Estimates for ideal, clean interfaces

## Ir(100) [Fm-3m]/NiB(010) [Cmcm]
ML-predicted r2SCAN+rVV10 results
ideal work of separation: 4.14 J/m²

## P-3m1 Ta2C(01-11) on Fm-3m Ag(100)
ML-predicted r2SCAN+rVV10 results
ideal work of separation: 2.61 J/m²

## AuI(001) [P42/ncm]/BaZnO2(01-12) [P3121]
ML-predicted r2SCAN+rVV10 results
ideal work of separation: 0.35 J/m²

## GaAs(100) [F-43m]/GaP(100) [F-43m]
ML-predicted r2SCAN+rVV10 results
ideal work of separation: 2.63 J/m²

## Fm-3m NdTe(100) on P63/mmc Ti(0001)
ML-predicted r2SCAN+rVV10 results
ideal work of separation: 2.06 J/m²

## P-6m2 MoP(10-11) on I4/mcm Hf2Si(101)
ML-predicted r2SCAN+rVV10 results
ideal work of separation: 4.08 J/m²

## Pm-3m NdCd(110) on Fm-3m Co(110)
ML-predicted r2SCAN+rVV10 results
ideal work of separation: 3.22 J/m²

## I41md NbP(101) on R-3m CuInO2(11-20)
ML-predicted r2SCAN+rVV10 results
remark: this method failed a lab check: work of separation
ideal work of separation: 2.12 J/m²

## Ga(111) [Cmce]/Cu2O(110) [Pn-3m]
ML-predicted r2SCAN+rVV10 results
remark: this method failed a lab check: work of separation
ideal work of separation: 1.98 J/m²

## Zr(0001) on OsO2(101) (rutile structure)
ML-predicted r2SCAN+rVV10 results
remark: this method has passed no lab check, and failed one on pairs that react
ideal work of separation: 5.55 J/m²

## Cs(100) [Im-3m]/HfSiS(001) [P4/nmm]
ML-predicted r2SCAN+rVV10 results
ideal work of separation: 0.59 J/m²

## Ni3Si(111) [Pm-3m]/CaF2(111) [Fm-3m]
ML-predicted r2SCAN+rVV10 results
remark: this method failed a lab check: work of separation
ideal work of separation: 0.48 J/m²